# Estimates from a network trained on simulations for real and hypothetical materials

We ran ML-r2SCAN+rVV10 on triclinic HfZrO₄ (001) [baddeleyite (001)] covered by Cu₂HgGeS₄ (001), fit 2 (remark: this method failed a lab check) and found that its work of separation W_sep is 0.69 J m-2.
We ran ML-r2SCAN+rVV10 on CsGe₂Ta₈Te₈ (P422) and found that its estimated electronic band gap is 0.00 eV.
We ran ML-r2SCAN+rVV10 on monolayer SnS on Bi(0001) and found that its ideal work of separation (unrelaxed) is 0.38 J m-2.
We ran ML-r2SCAN and HSE06 on Ba₂TlWO₆ (C2/m) and found that its static relative permittivity is 37.0.